At the ML-HSE06 hybrid DFT level, Tl2Ge2Se5 [C2/c] shows a predicted band gap of 2.06 eV.